Machine-learning estimates, not calculations

Calculations on the ThSe2 (101)/Ca2Nb2O7 (110) interface with ML-estimated r²SCAN+rVV10 yield a work of separation of 0.43 J/m².
Calculations on In (101) on top of lithiophosphate-structured Li3PO4 (010) with ML-estimated r²SCAN+rVV10 (remark: this method failed a lab check: a work of adhesion's change between two substrates) yield a work of separation of 0.35 J/m².
With ML-estimated r²SCAN+rVV10, we obtain for the Ni3Sn4 (100)/TiRu (110) interface a work of separation of 3.35 J/m².
Calculations on the ZrNi3 (0001)/ScS (100) interface with ML-estimated r²SCAN+rVV10 yield a work of separation of 1.84 J/m².
With ML-estimated r²SCAN+rVV10, we obtain for the PbCl2 (001)/BP (100) interface a work of separation of 0.32 J/m².
With ML-estimated r²SCAN+rVV10, we obtain for the CaMoO4 (101)/AlGaN2 (110) [wurtzite (10-10)] interface a work of separation of 1.27 J/m².
With ML-estimated r²SCAN+rVV10, we obtain for the Na (100)/ThRh3 (100) interface a work of separation of 1.8 J/m².
Calculations on the Sc3InN (100)/Al (110) interface with ML-estimated r²SCAN+rVV10 yield a work of separation of 2.07 J/m².